compound & space group & theory & ρ0λ product [×10⁻¹⁶ Ω m²] \\
\hline
orthorhombic Pa6Nb2Sn9C13Se2 & C222, No. 21 & ML-r2SCAN meta-GGA & 37 \\
Cu2Ni3AgTe12 & P21/c & ML-r2SCAN meta-GGA & 27 \\
triclinic BaAlGa & P-1, No. 2 & ML-r2SCAN meta-GGA & 38 \\
orthorhombic YMn2Al6Co2 & Cmmm, No. 65 & ML-r2SCAN meta-GGA & 25 \\
orthorhombic Ca2Lu6Tl2Cu3Ge & Amm2, No. 38 & ML-r2SCAN meta-GGA & 32 \\
hexagonal YPd3Cu2 & P6_3/mmc, No. 194 & ML-r2SCAN meta-GGA & 16 \\
tetragonal Ti2Ir5ZnB2 & P4/mbm, No. 127 & ML-r2SCAN meta-GGA & 26 \\
Zn3N2 & P63/mmc & ML-r2SCAN meta-GGA & 340 \\